ML-r²SCAN+rVV10 with HSE06 band edges predicts that orthorhombic BaSiO3 (001) on a cubic CsPbCl3 (110) substrate has a valence-band edge of BaSiO3 above that of CsPbCl3 of -2.13 eV. ML-r²SCAN+rVV10 with HSE06 band edges predicts that trigonal Mg3Nb6O11 (11-20) on a monoclinic Bi2O3 (10-1) substrate has a valence-band edge of Mg3Nb6O11 above that of Bi2O3 of 1.91 eV. ML-r²SCAN+rVV10 with HSE06 band edges gives rhombohedral KErS2 (10-14) on a cubic Si (100) substrate, lattice match 2 (remark: 4f levels left out) a valence-band edge of KErS2 above that of Si of -1.88 eV. ML-r²SCAN+rVV10 with HSE06 band edges gives trigonal SrMg2Bi2 (0001) on a tetragonal HfO2 (100) substrate, lattice match 2 a valence-band edge of SrMg2Bi2 above that of HfO2 of 4.78 eV. ML-r²SCAN+rVV10 with HSE06 band edges predicts that rhombohedral AlF3 (10-14) on a cubic BaSnO3 (110) substrate, lattice match 3 has a valence-band edge of AlF3 above that of BaSnO3 of -3.44 eV. ML-r²SCAN+rVV10 with HSE06 band edges predicts that monoclinic Cu2SiSe3 (010) on an orthorhombic OsAs2 (010) substrate has a valence-band edge of Cu2SiSe3 above that of OsAs2 of 0.45 eV. ML-r²SCAN+rVV10 with HSE06 band edges predicts that rhombohedral RbDyS2 (11-20) on an orthorhombic BiGaO3 (010) substrate, lattice match 3 (remark: 4f levels left out) has a valence-band edge of RbDyS2 above that of BiGaO3 of 0.76 eV. ML-r²SCAN+rVV10 with HSE06 band edges gives orthorhombic BaI2 (100) on a cubic Si (110) substrate, lattice match 2 a valence-band edge of BaI2 above that of Si of -1.91 eV.